Surrogate-model predictions

With ML-HSE06, we obtain for the nearest-neighbour pair of one Mg atom in place of a host W atom and Ta on the W sublattice in 2H-WS2 (space group P63/mmc) a pair binding energy (Mg_W(-3) + Ta_W(-1) → Mg_W–Ta_W(-4)) of -1.51 eV.